compound & space group & method & ideal solar conversion efficiency of a 0.5 micron thick PV cell without phonon-assisted absorption [%] \\
\hline
SrCoSbO$_5$ & C2/c, No. 15 & ML-r2SCAN+U shifted to the HSE06 gap & 3.1 \\
K$_2$In$_2$GeSe$_6$ & Cc, No. 9 & ML-r2SCAN+rVV10 shifted to the HSE06 gap & 7.8 \\
SrZr$_4$O$_8$ & C2/m, No. 12 & ML-r2SCAN+U shifted to the HSE06 gap & 21.1 \\
C$_2$H$_2$Cu$_3$I$_2$N$_3$ & P2/c, No. 13 & ML-r2SCAN+rVV10 shifted to the HSE06 gap & 0.6 \\
Cs$_3$CoSbSe$_3$S$_4$ & P2$_1$/c, No. 14 & ML-r2SCAN+rVV10 shifted to the HSE06 gap & 19.1 \\
KVWO$_6$ & Pna2$_1$, No. 33 & ML-r2SCAN shifted to the HSE06 gap & 0.4 \\
Ag2MgSiSe4 & I-42m & ML-r2SCAN+rVV10 shifted to the HSE06 gap & 22.1 \\
MgZn4Se5 & I-4 & ML-r2SCAN shifted to the HSE06 gap & 10.1 \\
NaPbGaF$_6$ & P312, No. 149 & ML-r2SCAN shifted to the HSE06 gap & 0.1 \\
TaSbO$_4$ & P$\bar{3}$, No. 147 & ML-r2SCAN+U shifted to the HSE06 gap & 0.0 \\
C15H12FAs3O2 & P-1 & ML-r2SCAN+rVV10 shifted to the HSE06 gap & 0.1 \\
C$_4$H$_5$N$_3$I$_2$ & P$\bar{1}$, No. 2 & ML-r2SCAN+rVV10 shifted to the HSE06 gap & 0.1 \\
InBi$_3$O$_6$ & R$\bar{3}$, No. 148 & ML-r2SCAN shifted to the HSE06 gap + SOC & 2.5 \\
CaGeI$_2$F$_2$ & P2$_1$, No. 4 & ML-r2SCAN shifted to the HSE06 gap + SOC & 3.9 \\
Bi$_2$Sb$_4$O$_9$ & P42$_1$2, No. 90 & ML-r2SCAN shifted to the HSE06 gap + SOC & 3.0 \\
BaSr3Co2Mo2O12 & I4mm & ML-r2SCAN+U shifted to the HSE06 gap & 5.3 \\
KTl(HF$_2$)$_2$ & Cm, No. 8 & ML-r2SCAN shifted to the HSE06 gap & 0.0 \\
ZnBr2 & P42/mnm & ML-r2SCAN shifted to the HSE06 gap & 0.0 \\
K2Ta2AtPbO8 & Cc, #9 & ML-r2SCAN shifted to the HSE06 gap & 21.9 \\
HoP$_2$S$_8$ & P$\bar{4}$n2, No. 118 & ML-r2SCAN+rVV10 shifted to the HSE06 gap & 4.6 \\
KScHBP$_2$O$_9$ & P$\bar{1}$, No. 2 & ML-r2SCAN shifted to the HSE06 gap & 0.0 \\
K$_2$CaCe$_2$Se$_6$ & C2/m, No. 12 & ML-r2SCAN+rVV10 shifted to the HSE06 gap & 16.1 \\
HgAlI4 & P-1 & ML-r2SCAN shifted to the HSE06 gap + SOC & 8.4 \\
In$_2$As$_2$S$_6$ & Pc, No. 7 & ML-r2SCAN+rVV10 shifted to the HSE06 gap & 16.5 \\
NaNbO3 & C2/m & ML-r2SCAN shifted to the HSE06 gap & 0.0 \\
CsK$_2$Ca$_2$Br$_7$ & I4/mmm, No. 139 & ML-r2SCAN+rVV10 shifted to the HSE06 gap & 0.0 \\
PbLa$_2$NiO$_6$ & R3, No. 146 & ML-r2SCAN+U shifted to the HSE06 gap & 2.2 \\
ZnIn2F8 & C2/m & ML-r2SCAN shifted to the HSE06 gap & 0.0 \\
Cs$_3$ThPaSe$_2$O$_4$ & P2$_1$, No. 4 & ML-r2SCAN+rVV10 shifted to the HSE06 gap & 0.7 \\
N$_{14}$H$_{14}$O$_2$ & P$\bar{1}$, No. 2 & ML-r2SCAN+rVV10 shifted to the HSE06 gap & 0.0 \\
In$_6$SiGe$_3$Pt$_4$S$_{19}$ & P2/m, No. 10 & ML-r2SCAN+rVV10 shifted to the HSE06 gap & 20.8 \\
SrCrSi4O10 & P4/ncc & ML-r2SCAN+U shifted to the HSE06 gap & 0.0 \\